Estimated by a model fitted to DFT

ML-HSE06 run on β-Ga2O3 (C2/m), nearest-neighbor pair of a silicon atom occupying a gallium site and arsenic at an oxygen site (remark: shallow levels aren't counted) finished: +4/+2 level below the conduction band minimum = 2.86 eV
estimated HSE06 run on bixbyite In2O3, one Be atom in place of a host In atom in the first coordination shell of the In monovacancy (remark: shallow levels aren't counted) finished: charge transition level (+2/+1) below the conduction band minimum = 2.02 eV
ML-HSE06 run on 3C-SiC, C vacancy beside Ge on the Si site (remark: shallow levels aren't counted) finished: charge transition level (+2/+1) below the conduction band minimum = 0.53 eV
ML-HSE06 run on monoclinic HfO2, C_Hf-Ca_Hf complex (remark: shallow levels aren't counted) finished: energy of the 0/-2 transition below the conduction band bottom = 4.06 eV
ML-estimated HSE06 run on hafnon, HfSiO4, 1NN complex of B occupying one Si site with Sc substituting for Si (remark: shallow levels aren't counted) finished: E_C − ε(+1/0) = 6.62 eV
ML-HSE06 run on ZB InP, single Be interstitial with O occupying one P site as its nearest neighbour (remark: shallow levels aren't counted) finished: CBM-referenced depth of ε(+2/+1) = 0.8 eV
estimated HSE06 run on cubic diamond (C), single F atom replacing C paired with one La atom in place of a host C atom at nearest-neighbour distance (remark: shallow levels aren't counted) finished: charge transition level (0/-1) below the conduction band minimum = 2.04 eV
surrogate HSE06 run on hexagonal La2O3, C_La substitution next to Sb in place of one La atom (remark: shallow levels aren't counted) finished: transition level below conduction band (+5/+4) = 5.09 eV
surrogate HSE06 run on beta-Si3N4 (P63/m), complex of Ca replacing a Si atom and a Mg_Si substitution (remark: shallow levels aren't counted) finished: depth of the +1/0 level below the CBM = 5.48 eV
ML-estimated HSE06 run on rutile GeO2, aluminum substituting for germanium next to a F_i interstitial (remark: shallow levels aren't counted) finished: 0/-1 thermodynamic level below the CBM = 2.71 eV
ML-HSE06 run on alpha-GaN, C_Ga-Y_Ga complex (remark: shallow levels aren't counted) finished: distance of the +1/0 level below the conduction band = 0.16 eV
ML-estimated HSE06 run on zircon-type ZrSiO4, one La atom in place of a host Si atom with Sr on the Zr sublattice as its nearest neighbour (remark: shallow levels aren't counted) finished: charge transition level (+1/0) below the conduction band minimum = 5.47 eV
estimated HSE06 run on α-Al2O3, O vacancy paired with the Li-on-Al substitution at nearest-neighbour distance (remark: shallow levels aren't counted) finished: transition level below conduction band (+1/0) = 7.36 eV
ML-predicted HSE06 run on zinc-blende GaAs, Al_Ga substitution paired with a Re_Ga substitution (remark: shallow levels aren't counted) finished: +1/0 thermodynamic level below the CBM = 0.72 eV
ML-HSE06 run on monoclinic ZrO2, nearest-neighbour configuration of In on the Zr sublattice and one Si atom in place of a host Zr atom (remark: shallow levels aren't counted) finished: transition level below conduction band (-2/-3) = 0.16 eV
estimated HSE06 run on anatase (TiO2), O replacing a Ti atom beside Ba on the Ti site (remark: shallow levels aren't counted) finished: transition level below conduction band (0/-1) = 1.84 eV